the (111) Al₄Co₅Si surface [P4/mmm, tetragonal] was studied in ML-r2SCAN, where its specific surface energy equals 2.4 J m⁻².
the (110) Cu₈Hf₇N₉V surface [P4mm, tetragonal] was studied in ML-r2SCAN, where its specific surface energy equals 1.6 J m⁻².